Read every value below as a machine-learned estimate of what the stated method would give, not as a calculation or measurement. Some random noise has been added.

For the Sr(111)/W2B(101) (CuAl2 structure) boundary decorated with a sheet density of 1.1e15 B atoms per cm² (remark: not checked against measurements), the ML-estimated r2SCAN interfacial work of separation is 2.30 J/m².
If ML-estimated HSE06 is used for one Ag atom in an interstitial position and a single Mo interstitial in adjacent positions in the Si lattice, the resulting neutral binding energy (referenced to the two isolated neutral defects, positive if pairing is favoured) is 0.10 eV.
The ML-estimated HSE06 number for the pair stabilization energy (energy saved by combining two neutral defects into a neutral complex) of substitutional Ag on the Si site immediately neighbouring an extra Ti atom between lattice sites in zircon, ZrSiO4 is 8.8 eV.
We report the ML-estimated r2SCAN dopant segregation energy (best interface site relative to the semiconductor interior, negative if the interface is preferred) for Rh2Si on Si(110) with substitutional P at the interface (remark: an idealized interface) as about -0.72 eV.
Result for B on the Ge sublattice located at the Ge(110)/Li boundary (remark: an idealized interface), ML-estimated r2SCAN level, best-site segregation energy (interface minus semiconductor interior): -0.79 eV.
Entry for Sc at an interstitial site held at the GeV cluster in Si (Fd-3m) (remark: all defects neutral): ML-estimated HSE06 interstitial-to-cluster binding energy = about 3.3 eV.
Property: association energy (energy released on pairing, with all species neutral); system: one Mn atom in an interstitial position and a single Mg atom replacing Ge on neighbouring sites in SiGe; ML-estimated HSE06 value: 1.91 eV.
The ML-estimated r2SCAN number for the dopant segregation energy (best interface site relative to the semiconductor interior, negative if the interface is preferred) of one In atom in place of a host Si atom where Yb3Ge5 (AlB2 type with ordered vacancies) meets Si(111) (remark: an idealized interface) is -0.7 eV.
When the Co(0001)/HfO2(111) (baddeleyite structure) junction incorporating 2.1 atoms/nm² of B (remark: this method failed a lab check: a work of adhesion's change between two substrates) is treated with ML-estimated r2SCAN+rVV10, the relaxed work of adhesion is 1.2 J/m².
For a system consisting of the W interstitial located at the Si(110)/Ca boundary (remark: an idealized interface), the ML-estimated r2SCAN dopant segregation energy (best interface site relative to the semiconductor interior, negative if the interface is preferred) is -2.6 eV.
ML-estimated HSE06 predicts the neutral-state binding energy for the 1NN complex of the Sn_Si substitutional defect with an interstitial Al atom in 4H-SiC to be about 0.8 eV.
What does ML-estimated HSE06 give for the sequential binding energy (energy with which the preformed neutral cluster holds one further neutral interstitial) of the complex formed when interstitial vanadium joins a vacancy decorated with two P on adjacent substitutional sites in Si (Fd-3m)? 3.2 eV.
Based on ML-estimated r2SCAN, the segregation energy per dopant atom for a single Na interstitial at the interface between Sc3Si5 and SiGe(001) (remark: an idealized interface) is estimated at -1.4 eV.
